Estimates, from a fitted model

For each compound: ML-estimated elastic stiffness constant C13 [GPa]; ML-estimated coefficient of thermal conductivity [W/(m K)]; ML-estimated formation enthalpy [eV per atom]
iridium diboride (IrB2) (space group #194) | 230 38.3 -0.17
Tb3EuZn13 | 51 17.4 -0.39
Cu2SiO4 (space group R-3) | 90 4.96 -1.8
Nb0.25V0.75Si2 | 73 16.9 -0.44
Ir2Mn3O15Sr8 | 70 2.09 -2.5
Be3S2Te3Zn2 | 40 6.1 -0.71
Sb3W5 | 100 10.5 0.13
F2 | 2.7 2.33 -0.22
platinum carbide (PtC) (space group #186) | 140 30.4 0.39
CoO4P2 | 42 3.59 -1.9
Br3F7KSbSr3 | 26 0.69 -3.1
Al0.64Sc0.36N (space group #186) | 130 12.7 -1.8
Ga2Li4Se5 | 25 2.35 -1.1
Be2HfO4 | 110 7.9 -3.4
Ag7Se4 (space group #156) | 58 0.339 -0.13
CaIn5Rh | 43 48.6 -0.45